Values estimated by a neural network (not first-principles results).

When Ca1 Hf4 Mg5 Pd1 Rh1 (space group P63/mmc) is calculated with ML-r²SCAN, the speed of sound (longitudinal) is 4.19 km s⁻¹. We ran ML-r2SCAN+rVV10 on ordered ScS0.75Se0.25 (space group Cmmm) and found that its average volume per atom is 18.4 Å³ per atom. We ran ML-r²SCAN on Al1 Ba2 Te5 Y1 (space group Cmc21) and found that its isochoric specific heat capacity (298 K) is 0.212 J g⁻¹ K⁻¹. We ran ML-r2SCAN and r2SCAN+rVV10 on As1 Ca1 Li1 Se3 (space group P21/m) and found that its ionic permittivity is 49. We ran ML-r²SCAN on Cr1 Mn6 N2 Sn1 (space group C2) and found that its R(550 nm) is 47.7 %. We ran ML-r²SCAN on Cu6ZnAl3 (space group P21/m) and found that its predicted energy gap including spin-orbit interaction is 0.00 eV. We ran ML-r²SCAN on Cu2 Ga1 Pd6 (space group Fmmm) and found that its C13 is 144 GPa. When In3 Mg3 Pd2 Zn1 (space group P-62m) is calculated with ML-r²SCAN, the interband contribution to ε_2 at 3 eV is 10.9.